Estimated by a model fitted to DFT

- monoclinic HfO2 (space group P21/c), selenium substituting for oxygen next to zirconium replacing a hafnium atom: surrogate HSE06 binding energy for E_F pinned at the host's own trapped hole's level -0.64 eV